# A fitted model's guesses for possibly hypothetical materials (not calculations)

Crystal & Space group & Method & A$_{U}$ \\
\hline
Hf6NiGe2 & P-62m & ML-DFT (r2SCAN) & 0.265 \\
SrV4O11 & R32 & ML-DFT (r2SCAN) & 6.3 \\